Properties predicted by machine learning (not calculations)

Pd6GaGe (space group P-6m2, No. 187) | ML-HSE06 | estimated Eg 0.0 eV
In2Te2Se (space group Cc, No. 9) | ML-DD-RSH-CAM with spin-orbit coupling | estimated Eg 1.7 eV
Sc6SO8 (space group Fm-3m, No. 225) | ML-DD-r²SCANH with spin-orbit coupling | estimated Eg 4.9 eV
Cs2PuI2Br4 (space group I4/mmm, No. 139) | ML-HSE06 | estimated Eg 1.8 eV